Estimated by a model fitted to DFT

Q: What does ML-r²SCAN+rVV10 give for YB2(10-11) covered by PtGe(101)?
A: The ideal work of separation is 2.63 J m-2.

Task: estimate the ML-r²SCAN+rVV10 result for Mg2Ge(110) covered by CaP(10-10).
Answer: ideal work of separation 1.37 J m-2

Q: What does ML-r²SCAN+rVV10 give for P63/mmc PtSn(10-10) on I-42d CuAlSe2(103) (remark: this method failed a lab check: work of separation)?
A: The ideal work of separation is 0.89 J m-2.

Task: estimate the ML-r²SCAN+rVV10 result for RbAlF4(001) covered by CdO(100).
Answer: ideal work of separation 0.18 J m-2

Task: estimate the ML-r²SCAN+rVV10 result for Pm-3m LaPb3(100) on Ia-3 AgSbF6(100) (remark: this method failed a lab check: work of separation).
Answer: ideal work of separation 2.68 J m-2

Task: estimate the ML-r²SCAN+rVV10 result for K2S(111) covered by Ti3O(0001) (remark: this method failed a lab check: work of separation).
Answer: ideal work of separation 0.48 J m-2

Q: What does ML-r²SCAN+rVV10 give for PdCu3(100) covered by IrO2(110)?
A: The ideal work of separation is 2.54 J m-2.

Q: What does ML-r²SCAN+rVV10 give for LaAsTe(101) covered by NbO(100) (remark: this method failed a lab check: work of separation)?
A: The ideal work of separation is 1.63 J m-2.

Q: What does ML-r²SCAN+rVV10 give for CaPtO3(110) covered by Ta2N(10-10) (remark: this method failed a lab check: work of separation)?
A: The ideal work of separation is 4.98 J m-2.

Q: What does ML-r²SCAN+rVV10 give for YAlO3(001) covered by Nb3Te4(10-10) (remark: this method failed a lab check: work of separation)?
A: The ideal work of separation is 1.08 J m-2.

Task: estimate the ML-r²SCAN+rVV10 result for P63/mmc Ho(10-10) on P4/nmm ZrSiSe(001).
Answer: ideal work of separation 1.75 J m-2

Task: estimate the ML-r²SCAN+rVV10 result for LaNbO4(110) covered by MgAl2C2(10-11).
Answer: ideal work of separation 1.33 J m-2

Q: What does ML-r²SCAN+rVV10 give for a CuZn(110)/rutile-type RuO2(100) stack (remark: this method has passed no lab check, and failed one on pairs that react)?
A: The ideal work of separation is 1.93 J m-2.

Q: What does ML-r²SCAN+rVV10 give for Pm-3m Ni3Si(100) on Immm Rb2PtS2(001) (remark: this method failed a lab check: work of separation)?
A: The ideal work of separation is 0.63 J m-2.

Q: What does ML-r²SCAN+rVV10 give for Cu2WS4(001) covered by MgIn2S4(100)?
A: The ideal work of separation is 0.22 J m-2.

Task: estimate the ML-r²SCAN+rVV10 result for ZnSe(111)B covered by Mg2Sn(111).
Answer: ideal work of separation 1.25 J m-2

Task: estimate the ML-r²SCAN+rVV10 result for SrAs(10-10) covered by Cu2MgSiSe4(010).
Answer: ideal work of separation 0.96 J m-2

Task: estimate the ML-r²SCAN+rVV10 result for ZrN(100) covered by MgPd(110).
Answer: ideal work of separation 1.83 J m-2

Q: What does ML-r²SCAN+rVV10 give for PtS2(0001) covered by PbBr2(001)?
A: The ideal work of separation is 0.24 J m-2.

Q: What does ML-r²SCAN+rVV10 give for LiRhO2(0001) covered by Re(0001) (remark: this method failed a lab check: work of separation)?
A: The ideal work of separation is 0.69 J m-2.

Q: What does ML-r²SCAN+rVV10 give for Nb(110) covered by AlB2(0001)?
A: The ideal work of separation is 5.99 J m-2.

Task: estimate the ML-r²SCAN+rVV10 result for Ni2B(101) covered by LiZn(100).
Answer: ideal work of separation 2.89 J m-2

Q: What does ML-r²SCAN+rVV10 give for BaCu2Se2(100) covered by Os(10-10) (remark: this method failed a lab check: work of separation)?
A: The ideal work of separation is 2.69 J m-2.

Q: What does ML-r²SCAN+rVV10 give for NdGa2(10-11) covered by Mo(110)?
A: The ideal work of separation is 3.43 J m-2.